Machine-learning estimates, not calculations

When a Li interstitial neighboring Si-site As in α-quartz silica is calculated with ML-HSE06, the association energy (isolated defects minus complex) for As_Si′ + Li_i′ -> (As_Si-Li_i)′′ is 0.74 eV.

When a Ni interstitial neighboring a H interstitial in hafnium oxide (HfO2) (Pca21) is calculated with ML-predicted HSE06 (remark: shallow levels aren't counted), the (2+/+) CTL above the VBM is 2.93 eV.

We ran surrogate HSE06 on O-site Te neighboring Al-site Ca in corundum (alumina) and found that its association energy (isolated defects minus complex) for Ca_Al′ + Te_O^• -> (Ca_Al-Te_O)^× is 1.23 eV.

We ran estimated HSE06 on Ge-site Zn neighboring Ge-site As in rutile germanium dioxide (remark: shallow levels aren't counted) and found that its (+/0) CTL above the VBM is 0.45 eV.

When O-site F neighboring Ti-site Be in anatase titanium dioxide (I41/amd) is calculated with ML-predicted HSE06, the association energy (isolated defects minus complex) for Be_Ti^• + F_O^• -> (Be_Ti-F_O)^•• is 0.34 eV.

We ran ML-estimated HSE06 on P-site F neighboring P-site F in indium phosphide (InP) and found that its association energy (isolated defects minus complex) for F_P^× + F_P^• -> (F_P-F_P)^• is 1.06 eV.

We ran estimated HSE06 on a vanadium interstitial neighboring a Co interstitial in silicon (Si) (remark: shallow levels aren't counted) and found that its (+/0) CTL above the VBM is 0.75 eV.

When C-site W neighboring a Si-on-C antisite defect in 4H-silicon carbide (P63mc) is calculated with ML-predicted HSE06 (remark: shallow levels aren't counted), the (2+/+) CTL above the VBM is 1.8 eV.

When Ga-site Ta neighboring Ga-site Be in gallium nitride (GaN) is calculated with estimated HSE06 (remark: shallow levels aren't counted), the (+/0) CTL above the VBM is 2.97 eV.

We ran surrogate r2SCAN on Cu interstitial migration in disilicon dinitride oxide (Si2N2O) (Cmc21) (orthorhombic, charge state -1) and found that its migration barrier is 0.44 eV.

When a Cu interstitial neighboring Zr-site Na in HZO (HfZrO4) (Pc) (an ordered alloy) is calculated with ML-estimated HSE06 (remark: shallow levels aren't counted), the (2-/4-) CTL above the VBM is 5.27 eV.

We ran estimated HSE06 on Sn on Al's site next to Sn on La's site in rhombohedral LaAlO3 (R-3c) and found that its association energy (isolated defects minus complex) for Sn_Al^• + Sn_La^• -> (Sn_Al-Sn_La)^•• is 0.04 eV.

When a vacancy on the In sublattice neighboring In-site Zn in c-indium oxide is calculated with ML-estimated HSE06, the association energy (isolated defects minus complex) for neutral defects is 1.29 eV.

When In-site W neighboring In-site Mg in CuAu-type GaInAs2 (an ordered alloy) is calculated with ML-estimated HSE06 (remark: shallow levels aren't counted), the (2+/+) CTL below the CBM is 0.35 eV.

When an O interstitial neighboring Ge-site I in zinc-blende SiGe (an ordered alloy) is calculated with ML-HSE06, the association energy (isolated defects minus complex) for neutral defects is 0.37 eV.

We ran ML-r2SCAN on Mn interstitial migration in cuprous oxide (Cu2O) (Pn-3m) (cuprite, charge state +1) and found that its migration barrier is 0.52 eV.

When Ga on Zn's site next to Ge on In's site in InGaZnO4 (P2/m) (an ordered alloy) is calculated with ML-HSE06, the association energy (isolated defects minus complex) for p-type limit, EF = Ev is -0.29 eV.

When P-site N neighboring Ga-site In in gallium phosphide (GaP) is calculated with ML-HSE06, the association energy (isolated defects minus complex) for neutral defects is 0.25 eV.

We ran ML-estimated HSE06 on a Cu interstitial neighboring Zr-site Sr in baddeleyite (zirconia) (remark: shallow levels aren't counted) and found that its (+/0) CTL above the VBM is 0.97 eV.

We ran ML-predicted HSE06 on a vacancy of As next to interstitial F in cubic BAs (F-43m) and found that its association energy (isolated defects minus complex) for neutral defects is 3.76 eV.

When a N interstitial neighboring O-site P in A-lanthanum oxide is calculated with surrogate HSE06 (remark: shallow levels aren't counted), the (4+/2+) CTL below the CBM is 2.93 eV.

When Y on Si's site next to interstitial C in HfSiO4 (I41/amd) is calculated with estimated HSE06, the association energy (isolated defects minus complex) for Y_Si′ + C_i^•••• -> (Y_Si-C_i)^••• is 2.58 eV.

When a vacancy on the O sublattice neighboring Ga-site Ni in beta-gallium oxide (C2/m) is calculated with surrogate HSE06, the association energy (isolated defects minus complex) for neutral defects is 1.72 eV.

We ran surrogate HSE06 on a Ni interstitial neighboring Se-site Cl in 2H-tungsten diselenide (P63/mmc) (remark: shallow levels aren't counted) and found that its (2+/+) CTL above the VBM is 0.3 eV.